Neural-network predictions for real and hypothetical materials:

| Crystal | Symmetry | System | Theory | Remark | Result |
|---|---|---|---|---|---|
| Cs$_{2}$KReO$_{4}$ | I$\bar{4}$, no. 82 | absolute temperature 300 K | ML-r2SCAN+U | - | κ$_{L}$ (isotopically pure) 0.71 W/m-K |
| BaAu$_{2}$SiSe$_{4}$ | I222, no. 23 | absolute temperature 300 K | ML-r2SCAN+rVV10 | - | κ$_{L}$ (isotopically pure) 0.99 W/m-K |
| HfTiInAu | P4mm, no. 99 | - | ML-r2SCAN meta-GGA | - | bulk modulus B 122 GPa |
| Ta$_{2}$Zr$_{2}$C$_{3}$Bi$_{2}$ | P$\bar{3}$m1, no. 164 | (0001) facet | ML-r2SCAN meta-GGA | - | work function Φ 4.08 eV |
| Sc2MnGaN | Imma | - | ML-r2SCAN meta-GGA | - | ħω_p 2.59 eV |
| La$_{10}$Ge$_{7}$As$_{4}$P$_{14}$ | P3m1, no. 156 | - | ML-r2SCAN+rVV10 | - | estimated electronic band gap 0.00 eV |
| Ba3Sn3N4 | P21/c | - | ML-GGA-PBEsol | - | shear elastic modulus 22.2 GPa |
| amorphous Si$_{27.3}$B$_{11.7}$O$_{39.1}$N$_{22}$ | - | - | ML-r2SCAN with HSE06's shift | a learned potential made the glass; this method failed a lab check | estimated Tauc band gap 5.36 eV |
| Hf2Ga on β-Ga2O3(001) | - | - | ML-r2SCAN meta-GGA | - | γ$_{int}$ -2.37 J/m2 |
| MgBeS2 | Pca21 | S on Be's site | ML-DD-RSH-CAM | further charges may be stable | donor level (0/+) above E$_{v}$ 1.55 eV |
| Pt(Be) alloy at 550 K | - | - | ML-r2SCAN meta-GGA | - | Gibbs free energy of grain boundary segregation -0.40 eV |
| Au(100)/1L-MoTe$_{2}$ | - | - | ML-r2SCAN+rVV10 with HSE06 band edges | this method failed a lab check | Schottky barrier to the conduction band 0.65 eV |
| junction between Si$_{0.90625}$Sn$_{0.09375}$ and In$_{0.75}$Ga$_{0.25}$P, coherently strained to (001)-oriented GaAs | - | - | ML-HSE06 + spin-orbit coupling | this method failed a lab check | conduction band offset E$_{c}$(In$_{0.75}$Ga$_{0.25}$P) − E$_{c}$(Si$_{0.90625}$Sn$_{0.09375}$) 0.34 eV |
| amorphous Ge$_{0.9}$Sc$_{0.1}$O$_{1.95}$/GaN stack | - | - | ML-r2SCAN with hybrid band edges | a learned potential made the glass; this method failed a lab check | electron tunneling barrier 1.05 eV |
| K$_{2}$USbO$_{6}$ | Fm$\bar{3}$m, no. 225 | - | ML-r2SCAN+U | - | estimated electronic band gap 2.54 eV |
| Mg3Pt7 | C2/m | neutral Mg vacancy, Mg-rich | ML-r2SCAN meta-GGA | - | defect formation energy 3.05 eV |